Learned estimates of DFT results:

Q: What does ML-r2SCAN+rVV10 give for B2 HoHg(110) grown on orthorhombic ZrGe₂(010) (remark: this method failed a lab check)?
A: The work of separation is 2.85 J/m².

Task: estimate the ML-r2SCAN+rVV10 result for α-CaF₂(110) grown on cubic TiNiSn(110) (remark: this method failed a lab check).
Answer: work of separation 1.06 J/m²

Task: estimate the ML-r2SCAN+rVV10 result for monoclinic PrCuS₂(001) grown on cubic Ge(100) (remark: this method failed a lab check).
Answer: work of separation 1.08 J/m²

Task: estimate the ML-r2SCAN+rVV10 result for TaN(101̄0) [P6̄2m] grown on cubic Na₂Se(111) (remark: this method failed a lab check).
Answer: work of separation 1.26 J/m²

Q: What does ML-r2SCAN+rVV10 give for rhombohedral LiCoO₂(0001) grown on high-temperature BaSiO₃(001) (remark: this method failed a lab check)?
A: The work of separation is 1.16 J/m².

Q: What does ML-r2SCAN+rVV10 give for cubic MgS(100) grown on hexagonal WS₂(0001) (remark: this method failed a lab check)?
A: The work of separation is 0.32 J/m².

Task: estimate the ML-r2SCAN+rVV10 result for face-centered cubic Rh(111) grown on rhombohedral Bi(011̄2) (remark: this method failed a lab check).
Answer: work of separation 2.41 J/m²

Task: estimate the ML-r2SCAN+rVV10 result for P42/mnm RuO2(110) on I4/mcm Zr2Si(101) (remark: this method failed a lab check).
Answer: work of separation 4.88 J/m²

Task: estimate the ML-r2SCAN+rVV10 result for cubic ScAl₃(100) grown on cubic AlAs(110) (remark: this method failed a lab check).
Answer: work of separation 1.31 J/m²

Task: estimate the ML-r2SCAN+rVV10 result for tetragonal Na₂HgO₂(110) grown on tetragonal Cu₂CdSiTe₄(001) (remark: this method failed a lab check).
Answer: work of separation 0.48 J/m²

Q: What does ML-r2SCAN+rVV10 give for α-NaFeO2-type KBiS₂(101̄4) grown on cubic YN(100) (remark: this method failed a lab check)?
A: The work of separation is 0.72 J/m².

Q: What does ML-r2SCAN+rVV10 give for Fm-3m NaF(100) on Pm-3m SrTiO3(100) (remark: this method failed a lab check)?
A: The work of separation is 0.90 J/m².

Task: estimate the ML-r2SCAN+rVV10 result for cubic GaN(110) grown on tetragonal ZnSiAs₂(100) (remark: this method failed a lab check).
Answer: work of separation 1.18 J/m²

Q: What does ML-r2SCAN+rVV10 give for Fm-3m Al(111) on I4/mmm Sr4P2O(001) (remark: this method failed a lab check)?
A: The work of separation is 0.88 J/m².

Q: What does ML-r2SCAN+rVV10 give for hexagonal Hf(0001) grown on hexagonal SrCuAs(0001) (remark: this method failed a lab check)?
A: The work of separation is 1.05 J/m².

Q: What does ML-r2SCAN+rVV10 give for tetragonal CaHI(001) grown on cubic Sc₄C₃(100) (remark: this method failed a lab check)?
A: The work of separation is 0.41 J/m².